Formula & Functional & Remark & Valence band discontinuity ΔE$_{v}$ (positive if higher in the film) [eV] \\
\hline
Ca$_{3}$PN(100) (Pm$\bar{3}$m)/LiI(100) (Fm$\bar{3}$m) heterojunction & ML-r2SCAN+rVV10 with HSE06 band edges & - & 2.96 \\
SrZn$_{2}$P$_{2}$(0001) (P$\bar{3}$m1)/ZnSiO$_{3}$(110) (C2/c) heterojunction & ML-r2SCAN+rVV10 with HSE06 band edges & - & 3.57 \\
P-4m2 AlInAs2(100) [zincblende (110)] on R3m MoS2(0001) & ML-r2SCAN+rVV10 with HSE06 band edges & - & 0.33 \\
RbSmSe$_{2}$(10$\bar{1}$4) (R$\bar{3}$m)/Dy$_{2}$O$_{2}$Te(103) (I4/mmm) heterojunction, fit 2 & ML-r2SCAN+rVV10 with HSE06 band edges & 4f levels left out & -0.83 \\
RbI(100) (Fm$\bar{3}$m)/MnTe(10$\bar{1}$0) (P6$_{3}$/mmc) heterojunction & ML-r2SCAN+rVV10 with HSE06 band edges & - & -0.94 \\
P63mc InN(11-20) on R-3m KNdTe2(10-14) & ML-r2SCAN+rVV10 with HSE06 band edges & 4f levels left out & -0.76 \\
LaOCl(001) (P4/nmm)/GaAs(111)A (F$\bar{4}$3m) heterojunction, fit 3 & ML-r2SCAN+rVV10 with HSE06 band edges & - & -3.36 \\
Fd-3m Si(100) on I4/mmm Pr2O2Te(103) & ML-r2SCAN+rVV10 with HSE06 band edges & 4f levels left out & 0.89 \\
SiC$_{2}$N$_{4}$(100) (Pn$\bar{3}$m)/SnSe$_{2}$(0001) (P$\bar{3}$m1) heterojunction & ML-r2SCAN+rVV10 with HSE06 band edges & - & -1.10 \\
BeS(110) (F$\bar{4}$3m)/Sr$_{2}$NI(10$\bar{1}$1) (R$\bar{3}$m) heterojunction, fit 2 & ML-r2SCAN+rVV10 with HSE06 band edges & - & -2.63 \\
CuI(100) (F$\bar{4}$3m)/GaP(110) (F$\bar{4}$3m) heterojunction & ML-r2SCAN+rVV10 with HSE06 band edges & - & 0.37 \\
CdBr$_{2}$(0001) (P6$_{3}$mc) [4H polytype]/Zn$_{3}$P$_{2}$(001) (P4$_{2}$/nmc) heterojunction & ML-r2SCAN+rVV10 with HSE06 band edges & - & -3.75 \\